Learned estimates of DFT results (not simulated directly).

ML-r2SCAN+rVV10 gives the (21-31) surface of Sb2Te3 in R-3c a predicted band gap at the surface of 0.2 eV.
ML-r2SCAN+rVV10 gives Cd7Hg8MgTe20Zn4 in No. 119 (at 300 K) a cutoff frequency for 50% of the phonon heat transport of 23 cm⁻¹.
ML-r²SCAN predicts that La15Mg18SnSr3 in No. 174 has a DOS at EF of 0.8 per eV per atom.
ML-r2SCAN+rVV10 with HSE06 band edges gives Fm-3m LiF(100) on R-3m SrCN2(11-20) a conduction band offset ΔEc (positive if lower in SrCN2) of 3.2 eV.
ML-r²SCAN predicts that F6IrNi(11-22) in No. 163 has a predicted band gap at the surface of 0.2 eV.
ML-r2SCAN+rVV10 shifted to the HSE06 gap gives FO27S4TcTe7 in No. 1 a refractive index in the long-wavelength limit of 1.9.
ML-r2SCAN+rVV10 with HSE06 band edges predicts that antisite As on the Cd sublattice in As2CdSi in No. 122 (remark: further charges may be stable) has an E_CBM - E(+/0) of 0.5 eV.
ML-r2SCAN shifted to the HSE06 gap gives As10Bi3Lu5O40Rh2 in No. 57 a direct absorption edge (α = 1 μm⁻¹) of 4.0 eV.
ML-r²SCAN gives CoGa2Ru4Sc2W in No. 123 a largest site-resolved magnetic moment of 1.2 μB.
ML-r2SCAN+rVV10 shifted to the HSE06 gap predicts that Tb2SnS5 in Pbam has a Δn(589 nm) of 0.19.
ML-r2SCAN+rVV10 shifted to the HSE06 gap predicts that C14H6N2O2 in No. 173 has a refractive index in the long-wavelength limit of 2.0.
ML-r2SCAN+U and HSE06 predicts that BaO11PdTlV3 in No. 147 has a linear birefringence of 0.08.
ML-r2SCAN+rVV10 and r2SCAN predicts that Al2BaSeTe3 in No. 9 has a magnitude of the hydrostatic piezoelectric coefficient dh of 2.7 pC/N.
ML-r2SCAN+rVV10 gives CoCuI13Mo7 in No. 8 an E(VB) − E(VB−1) in the spin channel of the valence-band maximum of 0.05 eV.
ML-r2SCAN+rVV10 gives As2BaBe2 in No. 70 an electron DOS effective mass of 0.6 m_0.
ML-r²SCAN predicts that As2Ni2Y in No. 129 has an electrical resistivity times electron mean free path (ρ·λ) for transport along the best axis of 15 ×10⁻¹⁶ Ω m².
ML-r²SCAN gives gallosilicate sodalite ClGa3Na4O12Si3 (at 300 K) a cutoff frequency for 90% of the phonon heat transport of 97 cm⁻¹.
ML-r2SCAN+rVV10 gives Pd(001) deposited on zircon-structured HfSiO4(101) (remark: this method failed a lab check) a work of adhesion (capped at twice the metal surface energy) of 1.5 J m-2.
ML-r2SCAN with spin–orbit coupling predicts that Ge2In6O16Sr3 in No. 2 has a spin-splitting parameter α of the valence band of 0.000 eV Å.
ML-r²SCAN predicts that Ag2F4Mg in No. 139 (at 300 K) has an isochoric volumetric heat capacity of 2.7 MJ/(m³ K).
ML-r2SCAN with spin–orbit coupling predicts that AsFrPb in No. 160 has a conduction-band spin-splitting coefficient α of 1.285 eV Å.
ML-r²SCAN gives Ba4La2Mg in No. 166 an unscreened Drude plasma energy of 1.7 eV.
ML-r²SCAN gives Al3O12Sc2Y3 garnet a slope of Eg versus pressure of 12 meV/GPa.
ML-r2SCAN+rVV10 gives CaGeS2 in No. 26 a vibrational energy at 0 K of 35 meV/atom.
ML-r2SCAN+rVV10 predicts that Bi2SSc6Te3 in No. 12 has a total DOS at the Fermi energy of 0.48 per eV per atom.
ML-r²SCAN predicts that Ag2La2ScSe5 in No. 164 has an imaginary part of the interband dielectric function at 1.25 eV of 1.2.
ML-r²SCAN predicts that InLiMnO8Ti3 in No. 160 has a largest site-resolved magnetic moment of 4 μB.
ML-r²SCAN predicts that Zr4Zn2OMo in P-3m1 has an energy of the lowest-lying plasmon of 15 eV.
ML-r²SCAN predicts that HNaNd2O3 in No. 71 has an effective longitudinal optical phonon frequency of 62 meV.
ML-r²SCAN predicts that Ba2Cu12Rh3ScSr6 in No. 146 has a reflectivity for light of wavelength 633 nm of 52 %.
ML-r²SCAN gives AsLaPd in No. 187 a mean atomic volume of 23 Å³ per atom.
ML-r2SCAN+rVV10 gives a film of cubic ScSe(100) on YAl(001) (P4/mmm) a ΔΦ (ScSe relative to YAl) of -0.8 eV.